Properties predicted by machine learning for materials that may not exist:

With ML-r2SCAN+rVV10, we obtain for monoclinic C$_6$H$_4$Ag$_2$N$_4$ in P2$_1$/c a formation energy from the elements of 0.1 eV per atom.

Calculations on the AlSb(110)/Sc$_5$Sn$_3$ interface with ML-r2SCAN with HSE06 band edges (remark: this method failed a lab check) yield a Schottky barrier height for electrons of 0.7 eV.

With ML-r²SCAN, we obtain for the (110) facet of orthorhombic CuMn$_2$InS$_4$ in Pmn2$_1$ an IP of 5.6 eV.

With ML-r2SCAN+rVV10, we obtain for bilayer MnCoTe$_4$ (remark: this method failed a lab check) a W$_{sep}$ of 0.51 J/m².